Estimated by a model fitted to DFT

Al2O3, +3 state of the Ni interstitial, corundum by ML-r2SCAN => activation energy for migration 3.32 eV